## amorphous As26Ge23Te43Se8
ML-DFT-r2SCAN results
remark: a learned potential made the glass
zero-frequency dielectric constant: 20